Surrogate-model predictions

ML-r²SCAN+rVV10 run on C10Li7Br2NZn3S (space group P-1, no. 2) finished: m_e* = 0.88 m_e
ML-r²SCAN run on Ca12Hf5GeO24 (space group P-1, no. 2) finished: m_e* = 0.69 m_e
ML-r²SCAN+U run on BaLaCoNbO6 (space group I-4, no. 82) finished: m_e* = 2.56 m_e
ML-r²SCAN run on Al2WN4 (space group Pc, no. 7) finished: m_e* = 1.07 m_e
ML-r²SCAN run on NaSr2NpO6 (space group P-1, no. 2) finished: m_e* = 38 m_e
ML-r²SCAN run on Pt2Br3F5 (space group P21, no. 4) finished: m_e* = 2.9 m_e
ML-r²SCAN run on Ac2EuS4 (space group I-42d) finished: m_e* = 0.58 m_e
ML-r²SCAN+U run on RbNaDy2Mg2Ti4O14 (space group P2/c, no. 13) finished: m_e* = 3.7 m_e
ML-r²SCAN run on CsSmV4O12 (space group C2/c, no. 15) finished: m_e* = 5.1 m_e
ML-r²SCAN+rVV10 run on Rb2NpI6 (space group P-31m, no. 162) finished: m_e* = 16.7 m_e
ML-r²SCAN+rVV10 run on SnAgSbSe3 (space group P21/m) finished: m_e* = 0.275 m_e
ML-r²SCAN+rVV10 run on TiV2Po3O13 (space group C2, no. 5) finished: m_e* = 2.49 m_e
ML-r²SCAN run on Ba2CaBAs3 (space group P4/mmm, no. 123) finished: m_e* = 0.44 m_e
ML-r²SCAN+rVV10 run on Sn(BrO3)4 (space group P-1, no. 2) finished: m_e* = 1.28 m_e
ML-r²SCAN+rVV10 run on AlBr3 (space group P21/c, no. 14) finished: m_e* = 0.46 m_e
ML-r²SCAN+rVV10 run on CsLiMgPo2 (space group Pm) finished: m_e* = 0.197 m_e